At the ML-r2SCAN+rVV10 level, the L10 NbIr(110)/orthorhombic SrCO3(001) interface shows a shortest distance across of 2.16 Å. According to ML-r2SCAN+rVV10, the CaCu5-type ThIr5(10-10)/tetragonal AgInS2(103) interface has a shortest distance across of 2.36 Å. At the ML-r2SCAN+rVV10 level, the rhombohedral MgCN2(11-20)/rhombohedral Bi2Te3(0001) interface shows a shortest distance across of 3.18 Å. At the ML-r2SCAN+rVV10 level, the B2 ErMg(110)/trigonal Te(10-10) interface shows a shortest distance across of 2.70 Å.